Surrogate-model predictions

formula & symmetry & case & functional & remark & result \\
\hline
ZrSiO4 & I41/amd & Be migration by the interstitial mechanism, zircon-type, charge +2 & ML-r2SCAN & - & migration barrier 0.54 eV \\
α-quartz germanium oxide & - & interstitial manganese diffusion, +1 charge state & ML-estimated r2SCAN & - & migration barrier 0.31 eV \\
2H-MoS2 & P63/mmc & interstitial H next to interstitial Na & estimated HSE06 & - & binding energy for neutral defects (energy cost of separating the pair) 1.08 eV \\
aluminium nitride & - & defect pair of substitutional carbon on the nitrogen site and a native nitrogen interstitial (C$_\text{N}$–N$_\text{i}$) & ML-estimated HSE06 & shallow levels aren't counted & triple donor level (3+/2+) above E$_{v}$ 0.46 eV \\